Estimates for ideal, clean interfaces

With ML-predicted r2SCAN+rVV10, we obtain for orthorhombic Nb2B3 (010) on top of cubic gallium arsenide (110) (remark: this method failed a lab check: work of separation) an ideal work of separation of 2.6 J/m^2. Calculations on CsCl-type TbZn (111) on top of tetragonal KInTe2 (100) with ML-predicted r2SCAN+rVV10 (remark: this method failed a lab check: work of separation) yield an ideal work of separation of 1.82 J/m^2. Calculations on the dinickel boride (101) (CuAl2 type)/palladium (001) interface with ML-predicted r2SCAN+rVV10 (remark: this method has passed no lab check, and failed one on pairs that react) yield an ideal work of separation of 3.94 J/m^2. With ML-predicted r2SCAN+rVV10, we obtain for hexagonal Ti3Se4 (10-10) on top of cubic SnF3 (110) (remark: this method failed a lab check: work of separation) an ideal work of separation of 1.47 J/m^2. Calculations on hcp osmium (0001) on top of β-Ta2N (0001) with ML-predicted r2SCAN+rVV10 yield an ideal work of separation of 6.38 J/m^2. Calculations on Im-3m K(100) on Fm-3m YH2(110) with ML-predicted r2SCAN+rVV10 yield an ideal work of separation of 0.64 J/m^2. With ML-predicted r2SCAN+rVV10, we obtain for orthorhombic RbO (011) on top of half-Heusler LiAlSi (110) an ideal work of separation of 0.27 J/m^2. Calculations on I-42d ZnSnP2(110) on P21/c Ca3WO6(010) with ML-predicted r2SCAN+rVV10 yield an ideal work of separation of 1.23 J/m^2. With ML-predicted r2SCAN+rVV10, we obtain for titanium disilicide (010) [Cmcm] on top of MoSi2-type TaNi2 (112) an ideal work of separation of 4.76 J/m^2. Calculations on fcc palladium (100) on top of trigonal platinum diselenide (0001) with ML-predicted r2SCAN+rVV10 yield an ideal work of separation of 1.81 J/m^2. With ML-predicted r2SCAN+rVV10, we obtain for orthorhombic SrCaSi (001) on top of wurtzite-derived Mg2PN3 (100) an ideal work of separation of 0.96 J/m^2. With ML-predicted r2SCAN+rVV10, we obtain for tetragonal copper dialuminide (101) on top of β-FeSi2 (110) (remark: this method failed a lab check: work of separation) an ideal work of separation of 2.91 J/m^2. Calculations on trigonal nickel ditelluride (0001) on top of trigonal thulium oxysulfide (0001) with ML-predicted r2SCAN+rVV10 (remark: this method failed a lab check: work of separation) yield an ideal work of separation of 0.55 J/m^2. With ML-predicted r2SCAN+rVV10, we obtain for the tantalum nitride (110) (rock salt structure)/scandium (0001) interface (remark: this method has passed no lab check, and failed one on pairs that react) an ideal work of separation of 4.18 J/m^2. With ML-predicted r2SCAN+rVV10, we obtain for monoclinic tantalum diantimonide (10-1) on top of hexagonal zirconium (10-10) an ideal work of separation of 2.6 J/m^2. Calculations on hexagonal SrAgP (0001) on top of cubic lead sulfide (111) with ML-predicted r2SCAN+rVV10 yield an ideal work of separation of 2.06 J/m^2. Calculations on P6/mmm LaCu2(0001) on Pm-3m SrMg(110) with ML-predicted r2SCAN+rVV10 yield an ideal work of separation of 2.02 J/m^2. With ML-predicted r2SCAN+rVV10, we obtain for Pnma TiSi(001) on R-3m Sr2NBr(10-14) (remark: this method failed a lab check: work of separation) an ideal work of separation of 1 J/m^2. With ML-predicted r2SCAN+rVV10, we obtain for hexagonal tungsten carbide (10-10) on top of hexagonal Pt2Si3 (10-10) an ideal work of separation of 2.79 J/m^2. With ML-predicted r2SCAN+rVV10, we obtain for orthorhombic Nb5B6 (010) on top of trigonal IrGe4 (10-11) an ideal work of separation of 3.63 J/m^2. With ML-predicted r2SCAN+rVV10, we obtain for CsCl-type LiTl (110) on top of α-Al (111) an ideal work of separation of 1.2 J/m^2. Calculations on CrB-type nickel monoboride (010) on top of NaCl-type sodium hydride (100) with ML-predicted r2SCAN+rVV10 (remark: this method failed a lab check: work of separation) yield an ideal work of separation of 0.87 J/m^2. With ML-predicted r2SCAN+rVV10, we obtain for P63/mmc WS2(0001) on P-3m1 CaMg2As2(10-11) an ideal work of separation of 0.37 J/m^2. Calculations on trigonal hafnium ditelluride (0001) on top of rhombohedral Ba2NF (01-12) with ML-predicted r2SCAN+rVV10 (remark: this method failed a lab check: work of separation) yield an ideal work of separation of 0.61 J/m^2.